Rough figures, taken from calculations and perturbed at random

Formula; Space group; Case; Method; Remark; Result
m-ZrO₂; -; Ca_Zr-Al_Zr complex; approximate HSE06; "the host may rearrange around Al_Zr–Ca_Zr(-1); the host may rearrange around Ca_Zr(0)"; binding energy (positive if they attract) (Al_Zr(-1) + Ca_Zr(0) → Al_Zr–Ca_Zr(-1)) 1.52 eV
Si-I; -; Oᵢ-V_Si complex; approximate HSE06; -; binding energy (positive if they attract) (Fermi level at the valence band's top) 1.85 eV
wurtzite GaN; -; Sc_Ga-C_Ga complex; approximate HSE06; -; binding energy (positive if they attract) (Fermi level at mid-gap) 0.4 eV
α-quartz SiO2; P3221; F on O's site next to interstitial H; approximate HSE06; -; binding energy (positive if they attract) (Fermi level at the valence band's top) -0.57 eV
C-type Y₂O₃; -; Al_Y-Al_Y complex; approximate HSE06; -; binding energy (positive if they attract) (between neutral defects) 0.22 eV
monoclinic HfO₂; -; Ti_Hf-In_Hf complex; approximate HSE06; -; binding energy (positive if they attract) (In_Hf(-1) + Ti_Hf(-1) → In_Hf–Ti_Hf(-2)) -0.38 eV
rutile GeO2; P42/mnm; Al on Ge's site next to N on O's site; approximate HSE06; "Al_Ge–N_O(+4) may not be converged; the host may rearrange around N_O(+4)"; binding energy (positive if they attract) (Al_Ge(0) + N_O(+4) → Al_Ge–N_O(+4)) 3.49 eV
zinc-blende ZnS; -; Na_Zn-Ag_Zn complex; approximate HSE06; -; binding energy (positive if they attract) (Ag_Zn(+1) + Na_Zn(-1) → Ag_Zn–Na_Zn(0)) 0.89 eV